| compound | theory | remark | ε(0) |
|---|---|---|---|
| glassy Hf₀.₄₉Ti₀.₃₁Al₀.₂O₁.₉ | ML-r²SCAN | a learned potential made the glass | 19.4 |
| amorphous Sn–Ge–In–O (20.1 at.% Sn, 9.2 at.% Ge, 4.8 at.% In and 65.9 at.% O) | ML-r²SCAN | a learned potential made the glass | 13.3 |
| glassy Zr₀.₆₁Si₀.₂₄Ta₀.₁₅O₂.₀₈ | ML-r²SCAN | a learned potential made the glass | 16.4 |
| glassy Si₀.₆₂Ti₀.₃₈ (mass density 2.199 g cm⁻³) | ML-r²SCAN | a learned potential made the glass | 18.2 |
| amorphous Bi oxide | ML-r²SCAN | a learned potential made the glass | 25.4 |
| amorphous Si–Ti–Ta–O (24.7 at.% Si, 5.6 at.% Ti, 2.6 at.% Ta and 67.1 at.% O) | ML-r²SCAN | a learned potential made the glass | 5.55 |
| amorphous Si59Ga41 oxide | ML-r²SCAN | a learned potential made the glass | 5.87 |
| glassy silicon zirconium oxynitride (Zr/(Si+Zr) = 0.15, N/(N+O) = 0.71) | ML-r²SCAN | a learned potential made the glass | 9.7 |
| glassy Ta₀.₇₆Sn₀.₂₄O₂.₃₈ | ML-r²SCAN | a learned potential made the glass | 17.3 |
| amorphous Al51H31N18 at 2.516 g/cm³ | ML-r²SCAN | a learned potential made the glass | 11.8 |
| glassy zinc strontium scandium oxynitride (Sr/(Zn+Sr+Sc) = 0.38, Sc/(Zn+Sr+Sc) = 0.22, N/(N+O) = 0.2) | ML-r²SCAN | a learned potential made the glass | 15.1 |
| glassy Sn₀.₄₂Zn₀.₃₃Al₀.₂₅O₁.₅₄ | ML-r²SCAN | a learned potential made the glass | 13.1 |
| glassy Se₀.₆Ga₀.₂Te₀.₁₂Ge₀.₀₈ | ML-r²SCAN | a learned potential made the glass | 13.0 |
| glassy Se₀.₄₈Sb₀.₂₂S₀.₁₉Al₀.₁₁ | ML-r²SCAN | a learned potential made the glass | 18.7 |
| glassy Si₀.₄₁Ge₀.₃Se₀.₂₉ | ML-r²SCAN | a learned potential made the glass | 14.3 |
| amorphous Se65Sn29Zn6 oxide | ML-r²SCAN | a learned potential made the glass | 9.8 |
| glassy S₀.₃₅Ge₀.₃Si₀.₂Te₀.₁₅ | ML-r²SCAN | a learned potential made the glass | 12.2 |
| glassy S₀.₆₉In₀.₃₁ | ML-r²SCAN | a learned potential made the glass | 14.4 |
| amorphous Zr56Ga29Ti15 oxide | ML-r²SCAN | a learned potential made the glass | 20.5 |
| amorphous In61Zn22Ga17 oxide | ML-r²SCAN | a learned potential made the glass | 14.9 |
| amorphous Si–Ge–P–Zr–O (20.3 at.% Si, 5.6 at.% Ge, 3.6 at.% P, 3.3 at.% Zr and 67.3 at.% O) | ML-r²SCAN | a learned potential made the glass | 4.91 |
| glassy Hf₀.₅₄Zr₀.₃₁Al₀.₁₅O₁.₉₃ | ML-r²SCAN | a learned potential made the glass | 19.2 |
| glassy Ta₀.₇Hf₀.₁₉Zr₀.₁₁O₂.₃₅ | ML-r²SCAN | a learned potential made the glass | 19.0 |
| glassy hafnium silicon aluminum magnesium oxynitride (Si/(Hf+Si+Al+Mg) = 0.23, Al/(Hf+Si+Al+Mg) = 0.07, Mg/(Hf+Si+Al+Mg) = 0.07, N/(N+O) = 0.15) | ML-r²SCAN | a learned potential made the glass | 15.0 |